CsNaWS4 in #11; ML-hybrid DFT (HSE06); predicted energy band gap: 2.8 eV